Surrogate-model predictions

| Compound | Theory | Work of separation [J/m²] |
|---|---|---|
| Fd-3m LaRh2(100) on Fd-3m PrPt2(100) | estimated r2SCAN+rVV10 | 4.19 |